Surrogate-model predictions

Formula & Functional & Work of separation per unit area [J/m2] \\
\hline
cubic PrB$_6$(111) on a cubic HfRu(111) substrate & ML-estimated r2SCAN+rVV10 & 3.42 \\
tetragonal Zr$_3$GeO$_8$(001) on a spinel ZnAl$_2$S$_4$(100) substrate & ML-estimated r2SCAN+rVV10 & 1.06 \\